The numbers that follow are not calculations or measurements: all are machine-learned estimates of what the specified method would give. Some random noise has been added.

The neutral binding energy (referenced to the two isolated neutral defects, positive if pairing is favoured) that estimated HSE06 assigns to the first-neighbour pair formed by P at a site normally held by O and a single H interstitial in SrTiO3 is 3.4 eV.
For the nearest-neighbour configuration of an adsorbed Ti atom and one O atom adsorbed on the sheet in monolayer MoSe2, we find the estimated HSE06 pair binding energy (neutral charge states, negative if unbound) to be 4.29 eV.
[estimated r2SCAN] The energy of segregation (dopant at the optimal interface site minus dopant in the semiconductor) for an interstitial Zn atom at an interface site in the amorphous Lu0.8Ti0.2O1.6/Si(001) stack (remark: an idealized interface; a learned potential made the glass) is -0.89 eV.
Estimated interface segregation energy (referenced to the dopant inside the semiconductor, negative if the best interface site attracts it) for the In-on-Si substitution at the junction of TiIr3 and Si(001) (remark: an idealized interface) (estimated r2SCAN): -1.0 eV.
With the estimated HSE06 functional, the defect-pair binding energy (all species neutral, positive for attraction) for H occupying one Si site adjacent to Mo at a site normally held by Si in silicon works out to 2.1 eV.
As for an extra Zn atom between lattice sites at the interface between Ni3Si and Ge(110) (remark: an idealized interface), the bulk-to-interface segregation energy with estimated r2SCAN comes out at about -2.4 eV.
Estimated HSE06 | the complex formed when the B interstitial joins a cluster of one P substituted next to a vacancy in Ge (Fd-3m) | trapping energy (energy released when the neutral cluster binds one more neutral interstitial) | 5.2 eV
Based on estimated r2SCAN, the work of separation (relaxed, with the impurity staying on whichever surface gives the lower energy) for an overlayer of Al(111) on B-ended aluminium diboride-type ZrB2(0001) with N at an areal density of 3.3 nm^-2 at the buried interface (remark: not checked against measurements) is estimated at about 1.97 J/m².
For a system consisting of the dopant-decorated vacancy N2V in Ge, the estimated HSE06 total association energy (energy released when the vacancy and all dopants come together, all species neutral) is about 3.23 eV.
Turning to N on the P sublattice and Sn occupying one In site on neighbouring sites in zinc-blende InP, the estimated HSE06 pair binding strength (energy by which the neutral pair lies below its separate neutral constituents) amounts to 0.49 eV.
According to estimated r2SCAN, the best-site segregation energy for the Hf_i defect at the plane of contact between La and Si(111) (remark: an idealized interface) equals -1.64 eV.
